Neural-network predictions for possibly hypothetical materials.

ML-DFT-r2SCAN run on Sn₄Co₃FeGe₄ (P3m1) finished: estimated electronic band gap = 0.00 eV
ML-DFT-r2SCAN run on CuPtS2 (I-42d) (remark: without LO-TO splitting) finished: highest-frequency Γ mode without LO–TO splitting = 374 1/cm
ML-DFT-r2SCAN run on Ba4Ru3Bi (I4/mmm) finished: Drude plasma energy ħΩ_p = 2.80 eV
ML-r²SCAN+rVV10 run on ZnMg₃BaTe₅ (P2₁), temperature: 300 finished: isotropic average of the lattice thermal conductivity tensor at 300 K without isotopic disorder (phonon Boltzmann equation, r2SCAN meta-GGA) = 0.88 W m-1 K-1